Surrogate-model predictions

At the ML-estimated r2SCAN+rVV10 level, tetragonal Ta2Se(001)/cubic LaBi(100) shows a work of separation of 0.6 J/m2.